Properties predicted by machine learning.

[ML-r2SCAN] tetragonal AuPd3Ni2 in P4mm: interband ε2 (1.25 eV) = 32.4
[ML-r²SCAN+rVV10] rhombohedral Sn2AuS in R-3m: interband ε2 (1.25 eV) = 33.5
[ML-r2SCAN] trigonal Re2Mo6WC9 in P321: interband ε2 (1.25 eV) = 24.3
[ML-r²SCAN+rVV10] orthorhombic RhLa5Sb2 in Pbam: interband ε2 (1.25 eV) = 22.4
[ML-r2SCAN] tetragonal PbAl3Cd4Mg2 in P-4m2: interband ε2 (1.25 eV) = 43.7
[ML-r2SCAN] tetragonal Al2InZr2 in P4/mbm: interband ε2 (1.25 eV) = 26.6
[ML-r²SCAN+rVV10] orthorhombic U2La2S9 in Pmma: interband ε2 (1.25 eV) = 6.3
[ML-r2SCAN] monoclinic La2OIn3 in Cm: interband ε2 (1.25 eV) = 24.5